Machine-learning estimates, not calculations

Q: What does estimated r2SCAN+rVV10 give for Fddd TiGe2(010) on Cmc21 Si2N2O(010) (remark: this method failed a lab check: work of separation)?
A: The W_sep is 1.93 J/m².

Q: What does estimated r2SCAN+rVV10 give for R-3c NdAlO3(01-12) on Cmc21 Bi2SiO5(100)?
A: The W_sep is 2.07 J/m².

Task: estimate the estimated r2SCAN+rVV10 result for the bcc V (100)/cubic ScAs (100) interface.
Answer: W_sep 2.39 J/m²

Task: estimate the estimated r2SCAN+rVV10 result for Cmcm BaPd(010) on Fd-3m YRh2(110).
Answer: W_sep 1.92 J/m²

Task: estimate the estimated r2SCAN+rVV10 result for P63mc CdSe(10-10) on Pnma Ca2Si(100).
Answer: W_sep 1.27 J/m²

Task: estimate the estimated r2SCAN+rVV10 result for the orthorhombic PtSi (100)/hexagonal Tc (0001) interface.
Answer: W_sep 4 J/m²

Task: estimate the estimated r2SCAN+rVV10 result for the β-Mn-type Mo3Al2C (100)/CrB-type TaB (010) interface.
Answer: W_sep 5.46 J/m²

Q: What does estimated r2SCAN+rVV10 give for the B2 PrMg (110)/cubic Ca3SnO (110) interface (remark: this method failed a lab check: work of separation)?
A: The W_sep is 0.96 J/m².